Source of all values: a machine-learned model estimating the named method's output, not calculations or measurements. Some random noise has been added.

Note that the ML-estimated HSE06 hybrid DFT binding energy of the complex (positive if bound) for neutral defects for In on Ga's site next to interstitial Ni in zinc-blende GaAs (F-43m) is about 0.6 eV.
Estimated pair binding energy (neutral pair from neutral constituents, positive means attraction) for H on O's site next to Ru on Zr's site in monoclinic ZrO2 (P21/c) (ML-estimated HSE06 hybrid DFT): 1.4 eV.
[ML-estimated HSE06 hybrid DFT] The binding energy (positive if they attract) (between neutral defects) for Mn on Sr's site next to interstitial Mn in tetragonal SrTiO3 (I4/mcm) is 3.58 eV.
The ML-estimated HSE06 hybrid DFT data give the pairing energy for neutral defects (> 0 is attractive) for a nearest-neighbor Fe_i–Na_i pair in zinc-blende gallium(III) antimonide as about 1.3 eV.
According to ML-estimated HSE06 hybrid DFT, the pair binding energy for neutral pair from neutral constituents (isolated defects minus complex) for the B_Hf–Ni_i complex in monoclinic hafnium oxide equals 5.71 eV.
According to ML-estimated HSE06 hybrid DFT, the binding energy E_b for neutral defects (positive means attraction) for the selenium-chlorine pair (Se_O–Cl_i) in rutile (TiO2) equals 1.55 eV.
Within ML-estimated HSE06 hybrid DFT, the binding energy (energy released when two neutral defects form a neutral pair) for the first-neighbour pair formed by an extra manganese atom on the monolayer and selenium at a site normally held by Mo in 1L MoTe2 comes to 1.60 eV.
In the case of a defect pair in 1L WSe2 with a single vanadium adatom next to a single iron atom replacing W (remark: all defects neutral), the pair binding energy from ML-estimated HSE06 hybrid DFT is about 3.4 eV.
The pair binding energy (positive = bound) for neutral pair from neutral constituents for a defect pair of a boron atom occupying a gallium lattice site and a fluorine atom occupying a phosphorus lattice site in zinc-blende GaP (F-43m, cubic), according to ML-estimated HSE06 hybrid DFT, is 0.99 eV.
The entry for a complex of palladium substituting for Mo and one tungsten atom adsorbed on the sheet at nearest-neighbour separation in 1L MoSe2 records the ML-estimated HSE06 hybrid DFT binding energy (energy released when two neutral defects form a neutral pair) as 2.8 eV.
Checked the ML-estimated HSE06 hybrid DFT pair binding energy (isolated defects minus complex) for neutral pair from neutral constituents for interstitial Fe next to interstitial Mo in zinc-blende ZnSe (F-43m) and got 2.5 eV.
We consider the In_Y-Fe_i complex in C-type yttria, for which the ML-estimated HSE06 hybrid DFT binding energy Eb (neutral defects, energy released on pairing) is about 0.98 eV.
